Estimated by a model fitted to DFT

RbHoSe₂(10-11)/Ba₂NF(10-14); ML-predicted r²SCAN+rVV10; work per unit area to separate the interface into two free surfaces 0.5 J m-2
KH(110)/AlInP₂(112) [zincblende (110)]; ML-predicted r²SCAN+rVV10; work per unit area to separate the interface into two free surfaces 1.3 J m-2
Ag(111)/ScGe₂(021); ML-predicted r²SCAN+rVV10; work per unit area to separate the interface into two free surfaces 1.9 J m-2
Cmcm ZrSi2(010) on Fd-3m LiGa(111); ML-predicted r²SCAN+rVV10; work per unit area to separate the interface into two free surfaces 1.8 J m-2